## TiSb2O7 (space group P21212)
ML-HSE06 results
optical dielectric constant: 4.30

## GaAsSb (Sb content 12.5%)/Sn on InP(001)
ML-HSE06 + spin-orbit coupling results
remark: this method failed a lab check
band offset VBM(GaAs0.875Sb0.125) − VBM(Sn): -0.21 eV